Output of a DFT surrogate for known or invented materials (not simulated directly).

ML-r²SCAN run on NbRu2Au (space group P4/mmm) finished: ⟨ε2^inter⟩ (800–2500 nm) = 37.5
ML-r2SCAN+U+rVV10 and HSE06 run on VF₃·3H₂O (space group R3m, no. 160) finished: summed IR intensity ΣI_IR = 13147 km/mol
ML-r²SCAN run on Hf2AsS (space group P63/mmc) finished: Im ε_inter at ħω = 0.5 eV = 46
ML-r²SCAN run on Ba₂Mg₄SnAs₃ (space group P4̄m2, no. 115) finished: electrical resistivity times electron mean free path (ρ·λ) for transport along the best axis = 23.4 ×10⁻¹⁶ Ω m²
ML-r2SCAN+rVV10 shifted to the HSE06 gap run on KThSb₂Te₆ (space group P2₁/c, no. 14) finished: ideal solar cell efficiency η (thickness L = 0.5 μm, direct absorption) = 25.6 %
ML-r²SCAN run on Nb2Pd7 (space group C2/m) finished: 550 nm reflectance = 58.8 %
ML-r2SCAN+U run on Hf2CrO5 (space group C2/c) finished: phonon contribution to the Helmholtz free energy (T = 50 K) = 64.1 meV/atom
ML-r2SCAN shifted to the HSE06 gap run on AgCaGdF₆ (space group Cmmm, no. 65) finished: absorption threshold for vertical transitions at α = 10 μm⁻¹ = 7.89 eV